Surrogate-model predictions

1. hexagonal Ru$_{7}$B$_{3}$(10-10) on cubic Mo$_{3}$Ge(100): ML-estimated r²SCAN+rVV10 work of interfacial separation 5.29 J/m^2
2. hexagonal Ta$_{4}$AlC$_{3}$(0001) on cubic Ge(100): ML-estimated r²SCAN+rVV10 (remark: this method failed a lab check: work of separation) work of interfacial separation 3.1 J/m^2
3. cubic MgPd(100) on tetragonal Ta$_{3}$B$_{2}$(100): ML-estimated r²SCAN+rVV10 work of interfacial separation 4.56 J/m^2
4. I4/mmm TiGa3(101) on Fm-3m ScS(100): ML-estimated r²SCAN+rVV10 work of interfacial separation 1.24 J/m^2
5. Ni(001) bonded to TaN-terminated ε-TaN-structured TaN(0001): ML-estimated r²SCAN+rVV10 (remark: this method has passed no lab check, and failed one on pairs that react) work of separation (WoS) 3.06 J/m^2
6. cubic CoSi(110) on cubic FeNi$_{3}$(111): ML-estimated r²SCAN+rVV10 work of interfacial separation 3.73 J/m^2
7. Rh(001) on MoO2(010) (tugarinovite structure): ML-estimated r²SCAN+rVV10 (remark: this method has passed no lab check, and failed one on pairs that react) work of separation (WoS) 2.32 J/m^2
8. cubic LiZn(111) on cubic Nb$_{3}$Ge(111): ML-estimated r²SCAN+rVV10 work of interfacial separation 2.76 J/m^2
9. cubic LiZn(111) on scheelite CaWO$_{4}$(001): ML-estimated r²SCAN+rVV10 (remark: this method failed a lab check: work of separation) work of interfacial separation 0.92 J/m^2
10. monoclinic TaAs$_{2}$(10-1) on orthorhombic Ag$_{2}$SiO$_{3}$(001): ML-estimated r²SCAN+rVV10 (remark: this method failed a lab check: work of separation) work of interfacial separation 1.42 J/m^2
11. cubic PbS(100) on hexagonal AlN(10-10): ML-estimated r²SCAN+rVV10 work of interfacial separation 1.11 J/m^2
12. P-6m2 TaN(10-11) on F-43m BeTe(110): ML-estimated r²SCAN+rVV10 (remark: this method failed a lab check: work of separation) work of interfacial separation 2.06 J/m^2
13. antiperovskite K$_{3}$OI(110) on tetragonal TlAlF$_{4}$(001): ML-estimated r²SCAN+rVV10 work of interfacial separation 0.59 J/m^2
14. Ce(001) bonded to tetragonal zirconia-structured HfO$_{2}$(101): ML-estimated r²SCAN+rVV10 (remark: this method failed a lab check: a work of adhesion's change between two substrates) work of separation (WoS) 1.91 J/m^2
15. CsCl-type YbIn(111) on cubic YbHg(111): ML-estimated r²SCAN+rVV10 work of interfacial separation 2.27 J/m^2
16. Fm-3m Al(100) on I4/mcm Mo2B(001): ML-estimated r²SCAN+rVV10 work of interfacial separation 4.37 J/m^2